Surrogate-model predictions for known or invented materials (not calculations).

[ML-HSE06 + SOC] In₀.₃₁₂₅Al₀.₆₈₇₅As₀.₃₇₅P₀.₆₂₅–In₀.₁₈₇₅Ga₀.₈₁₂₅As₀.₉₃₇₅Sb₀.₀₆₂₅ heterointerface, pseudomorphic on GaP(001) (remark: this method failed a lab check): conduction band discontinuity ΔE_c (positive if higher in In₀.₁₈₇₅Ga₀.₈₁₂₅As₀.₉₃₇₅Sb₀.₀₆₂₅) = 0.10 eV
[ML-DFT (r2SCAN)] Bi₂INdO₄ [P4/mmm] (remark: without LO-TO splitting): ω_max(Γ) = 512 cm-1